Ag3Cd2Ca4Li3O12 (Amm2) was studied in ML-r2SCAN, where its me* equals 0.84 m_0. the a-SiO2/a-HfO2 heterostructure with a ternary oxide interlayer of 75 cation% Y and 25 cation% Be was studied in ML-r2SCAN (remark: a learned potential made the glass; this method failed a lab check; the HfO2 is largely crystalline), where its change in threshold voltage equals -0.304 V. Within ML-HSE06, LuAl3B4O12 (R32) is found to have an estimated energy band gap of 7.68 eV. Within ML-r2SCAN, MnCrNdO5 (Pbam) (remark: 4f levels left out) is found to have an estimated energy band gap of 0.46 eV. Within ML-r²SCAN+rVV10, BiCo2(10-10) (P6_3/mmc) is found to have a work function Φ of 4.16 eV. Within ML-HSE06 + SOC, the GaP0.4375As0.5625/Ga0.5Al0.5P heterojunction, (110) orientation, at the in-plane lattice constant of InAs (remark: this method failed a lab check) is found to have a VBO (GaAs0.5625P0.4375 relative to Al0.5Ga0.5P) of 0.37 eV. Within ML-r²SCAN with HSE06 band edges, N_P in AlZn2PN4 (P-1) (remark: further charges may be stable) is found to have a (-/0) level relative to the valence band maximum of 2.52 eV. amorphous SiO2/HfO2 with an oxide layer of 75% Ba and 25% Mo was studied in ML-r2SCAN (remark: a learned potential made the glass; this method failed a lab check; the HfO2 is largely crystalline), where its change in threshold voltage equals -1.148 V. amorphous Sn88Ge2Se10 was studied in ML-r2SCAN (remark: a learned potential made the glass), where its low-frequency dielectric constant equals 27.3. BiAc3S3(11-20) (R3c) was studied in ML-r²SCAN+rVV10, where its ionisation energy equals 3.84 eV. Within ML-r2SCAN, amorphous Si0.57Al0.29Sc0.14O0.949N0.557 (remark: a learned potential made the glass) is found to have a ΔEf of -2.32 eV/atom. Na5Y6F (C2/m) was studied in ML-r2SCAN, where its ωp equals 1.70 eV. Within ML-r²SCAN and r²SCAN+rVV10, Mg4TeS3 (P2/m) is found to have a static dielectric constant κ of 16.3. Within ML-r2SCAN, PdAg2In6Cs2F25 (Pmma) is found to have a hole effective mass of 12.1 m_0. Within ML-HSE06, N_O in Al2Sc4O9 (P2_1/c) (remark: further charges may be stable) is found to have a (-/0) level relative to the valence band maximum of 2.30 eV. AuCu2Pu2SN2 (R-3m) was studied in ML-PBEsol, where its resistivity ρ at 300 K equals 98 μΩ cm.